These calculated values have been blurred a little, so none is exact

monoclinic HfO2 (P21/c), Al-Sc pair (Al_Hf–Sc_Hf) / approximate HSE06 (remark: the host may rearrange around Al_Hf–Sc_Hf(0)) / E_bind for neutral defects (isolated defects minus complex) 1.68 eV